Surrogate-model predictions

formula; method; remark; ideal work of separation (W_sep) [J m-2]
cubic RuAl (100)/tetragonal ZrSiSe (001); ML-estimated r2SCAN+rVV10; -; 2.32
tetragonal Mo2B (101)/tetragonal CuGaSe2 (101); ML-estimated r2SCAN+rVV10; this method failed a lab check: work of separation; 2.37